Output of a DFT surrogate for possibly hypothetical materials (not first-principles results)

compound & space group & theory & Eg (r2SCAN+SOC) [eV] \\
\hline
BaAg2GeSe2O2 & C2 & ML-r²SCAN + SOC & 0.85 \\